ML estimates for possibly hypothetical materials (not simulated directly)

Sr2ZrSe4 [Pbam], (031) surface, from the bulk band edges; ML-r2SCAN+rVV10; ionisation energy 4.7 eV
amorphous Sb45Ag8Se47; ML-r2SCAN+rVV10 (remark: a learned potential made the glass); formation energy per atom (E_form) -0.1 eV atom⁻¹
Al0.5625Ga0.4375P/GaAs heterojunction on a (001) In0.875Ga0.125As substrate; ML-HSE06 with spin–orbit coupling (remark: this method failed a lab check); valence band offset (Al0.5625Ga0.4375P relative to GaAs) -0.5 eV
Ca3C2S6 [C2/c]; ML-DFT (r2SCAN); electron effective mass m* 1.4 mₑ
CuGaGeSiAs4 [No. 82], silicon-site vacancy (VSi), at the chemical potential limit most favorable to the defect; ML-r2SCAN with HSE06 band edges (remark: further charges may be stable); E_form (E_F at midgap) 1.8 eV
BeS(110) [F-43m] with a Fe2B(101) [I4/mcm] overlayer; ML-r2SCAN+rVV10 with HSE06 band edges (remark: this method failed a lab check); n-type Schottky barrier height 1.6 eV
Ba7Li2Ce2Th4P14 [No. 6], (101) surface plane, from the bulk band edges; ML-r2SCAN+rVV10; ionisation energy 3.6 eV
InV4Th5 [No. 123]; ML-DFT (r2SCAN); bulk modulus B_0 70 GPa
ZrNi4Sn [F-43m]; ML-r2SCAN, quasi-harmonic to first order; mean linear thermal expansion coefficient at 300 K from r2SCAN 13 10⁻⁶/K
wolframite-type GaNbO4, neutral niobium-site vacancy (VNb), at the Nb-rich extreme; ML-DFT (r2SCAN); formation energy 14.9 eV
KNaTl2O2 [No. 8]; ML-DFT (r2SCAN); formation energy per atom -1.1 eV atom⁻¹
Lu3NbAg2O8 [R-3m], neutral O vacancy, O-rich; ML-DFT (r2SCAN); formation energy 4.2 eV
amorphous 19.8In2O3–31.1ZnO–28.7HfO2–20.4ZrO2 (mol%); ML-r2SCAN+rVV10 (remark: a learned potential made the glass); elastic modulus 116 GPa
Mg5Te3Se2 [No. 29]; ML-r2SCAN and r2SCAN+rVV10; optical dielectric constant 4.7
Ba2Au4Zn3Al [Pmmm]; ML-DFT (r2SCAN); formation energy per atom -0.5 eV atom⁻¹
Na2Zn3GeP4 [No. 131], neutral sodium-site vacancy (VNa), at the Na-rich extreme; ML-DFT (r2SCAN); formation energy 1.8 eV
Sn2PHPt2O10 [P-1]; ML-r2SCANh; optical dielectric constant 4.3
amorphous Si38Ge19Sb11Se32; ML-r2SCAN with HSE06's shift (remark: a learned potential made the glass; this method failed a lab check); predicted Tauc gap 1.0 eV
LuTaO4 [No. 30], neutral tantalum-site vacancy (VTa), at the Ta-rich extreme; ML-DFT (r2SCAN); formation energy 15.9 eV
TiCu2H3 [No. 129]; ML-DFT (r2SCAN); formation energy per atom -0.2 eV atom⁻¹
P63/mmc InGaO3(0001) on P-4m2 InGaAs2(100) [zincblende (110)]; ML-r2SCAN+rVV10 (remark: this method failed a lab check); work of separation (WoS) 0.9 J/m^2
V2SnO5 [No. 2]; ML-r2SCANh; formation energy per atom -2.4 eV atom⁻¹
ScMoPt [No. 62]; ML-DFT (r2SCAN); bare plasma frequency ω_pl 3.2 eV
ZrSr2O4 [No. 166]; ML-r2SCAN+rVV10; bulk modulus B_0 121 GPa